Task: estimate the ML-DD-r²SCANH with spin-orbit coupling result for ordered Li2Mg6Se2.5S4.5 [C2/c, No. 15].
Answer: estimated band-gap energy 4.40 eV

Task: estimate the ML-hybrid DFT (HSE06) result for Li2AsSe2Te [C2/m, No. 12].
Answer: estimated band-gap energy 1.37 eV

Task: estimate the ML-hybrid DFT (HSE06) result for HfPdS2 [P3m1, No. 156].
Answer: estimated band-gap energy 1.34 eV

Task: estimate the ML-evGW0 result for BeGeAs2 [I-42d, No. 122].
Answer: estimated band-gap energy 1.52 eV

Q: What does ML-hybrid DFT (HSE06) give for Co2MoHfGe2 [Pmn2_1, No. 31]?
A: The estimated band-gap energy is 0.31 eV.

Task: estimate the ML model of an optimally tuned hybrid with spin-orbit coupling result for AgAc3GeSe7 [P6_3, No. 173].
Answer: estimated band-gap energy 2.48 eV

Q: What does ML-hybrid DFT (HSE06) give for CrSr3P4 [Pm]?
A: The estimated band-gap energy is 0.06 eV.

Task: estimate the ML-hybrid DFT (HSE06) result for Lu2V2Si3O12 [I41/acd].
Answer: estimated band-gap energy 3.28 eV

Task: estimate the ML-hybrid DFT (HSE06) result for Cd3SbI3 [R3m, No. 160].
Answer: estimated band-gap energy 1.76 eV

Q: What does ML-hybrid DFT (HSE06) give for Cr4Fe6WSi2 [P6/mmm, No. 191]?
A: The estimated band-gap energy is 0.00 eV.

Q: What does ML-hybrid DFT (HSE06) give for Ag2SrGeF8 [P2/m, No. 10]?
A: The estimated band-gap energy is 3.69 eV.

Task: estimate the ML-hybrid DFT (HSE06) result for ordered Zr0.8Ti0.2N [I4/m, No. 87].
Answer: estimated band-gap energy 0.00 eV